{"formula": "CuAuS", "sg": "C2/m", "case": "(100) slab", "xc": "ML-r2SCAN", "ionization potential [eV]": 5.1}
{"formula": "GeH2TeO6", "sg": "P1", "case": "(111) slab", "xc": "ML-r2SCAN", "ionization potential [eV]": 7.7}
{"formula": "Li16BeZn7O16", "sg": "Ibam", "case": "(001) slab", "xc": "ML-r2SCAN", "ionization potential [eV]": 4.6}
{"formula": "NPoBr", "sg": "F-43m", "case": "(110) slab", "xc": "ML-r2SCAN+rVV10", "ionization potential [eV]": 5.8}
{"formula": "SrSn(BO3)2", "sg": "R-3", "case": "(11-20) slab", "xc": "ML-r2SCAN", "ionization potential [eV]": 6.5}
{"formula": "Ca3LaAl5Te3As6", "sg": "Cc", "case": "(010) surface", "xc": "ML-r2SCAN", "ionization potential [eV]": 4.9}
{"formula": "Be15Ga4O21", "sg": "P31m", "case": "(10-10) slab", "xc": "ML-r2SCAN", "ionization potential [eV]": 6.9}
{"formula": "C18H16Te4O2", "sg": "P21/c", "case": "(100) surface", "xc": "ML-r2SCAN+rVV10", "ionization potential [eV]": 4.7}
{"formula": "AuAlO2", "sg": "P6_3/mmc", "case": "(10-10) slab", "xc": "ML-r2SCAN", "ionization potential [eV]": 4.8}
{"formula": "In2Hf2O7", "sg": "C2/m", "case": "(001) slab", "xc": "ML-r2SCAN+rVV10", "ionization potential [eV]": 7.2}
{"formula": "Ga3AsP2", "sg": "P63mc", "case": "(10-10) surface", "xc": "ML-r2SCAN", "ionization potential [eV]": 5.3}
{"formula": "VNdO3", "sg": "R-3c", "case": "(10-14) slab", "xc": "ML-r2SCAN", "remark": "4f levels left out", "ionization potential [eV]": 3.9}
{"formula": "ordered InAs0.2P0.8", "sg": "I-4", "case": "(102) slab", "xc": "ML-r2SCAN+rVV10", "ionization potential [eV]": 5.3}
{"formula": "ZrTa2O7", "sg": "Cm", "case": "(010) surface", "xc": "ML-r2SCAN+rVV10", "ionization potential [eV]": 6.9}
{"formula": "FrPbCl3", "sg": "P4/mbm", "case": "(100) slab", "xc": "ML-r2SCAN+rVV10", "ionization potential [eV]": 5.8}
{"formula": "MnBi2TeO7", "sg": "P-1", "case": "(001) slab", "xc": "ML-r2SCAN", "ionization potential [eV]": 4.4}
{"formula": "Na2NdSb4O12Br", "sg": "R-3", "case": "(21-31) slab", "xc": "ML-r2SCAN+rVV10", "remark": "4f levels left out", "ionization potential [eV]": 6.4}
{"formula": "Tl2AgVSe4", "sg": "Fddd", "case": "(001) surface", "xc": "ML-r2SCAN+rVV10", "ionization potential [eV]": 5.3}
{"formula": "As2CaS2", "sg": "P2_1/c", "case": "(010) slab", "xc": "ML-r2SCAN+rVV10", "ionization potential [eV]": 5.1}
{"formula": "GaB4Sb5", "sg": "I-4", "case": "(120) slab", "xc": "ML-r2SCAN+rVV10", "ionization potential [eV]": 4.8}
{"formula": "SbAsS3", "sg": "Pnma", "case": "(001) slab", "xc": "ML-r2SCAN+rVV10", "ionization potential [eV]": 5.7}
{"formula": "Na4AlSi7ON11", "sg": "P3_1", "case": "(0001) slab", "xc": "ML-r2SCAN", "ionization potential [eV]": 3.8}
{"formula": "CuAlGeSiP4", "sg": "I-4", "case": "(100) slab", "xc": "ML-r2SCAN", "ionization potential [eV]": 5.1}
{"formula": "LiTl2GaF6", "sg": "R-3m", "case": "(11-26) slab", "xc": "ML-r2SCAN", "ionization potential [eV]": 7.0}